Learned estimates of DFT results for known or invented materials.

At the ML-r²SCAN+rVV10 level, a film of Au(001) on rutile-type SnO$_{2}$(101) (remark: this method failed a lab check) shows an interface separation energy of 1.22 J/m2.